Surrogate-model predictions

| crystal | theory | remark | work per unit area to separate the interface into two free surfaces [J m-2] |
|---|---|---|---|
| I4/m Nb5Se4(110) on R-3m B(11-20) | surrogate r²SCAN+rVV10 | this method failed a lab check: work of separation | 1.64 |
| SrSn(111) grown on ThNi2(10-11) | surrogate r²SCAN+rVV10 | - | 1.57 |
| SrPd5(10-10) grown on Ti5Se4(110) | surrogate r²SCAN+rVV10 | - | 2.31 |
| ScGe(010) grown on MgTe(10-10) | surrogate r²SCAN+rVV10 | this method failed a lab check: work of separation | 0.84 |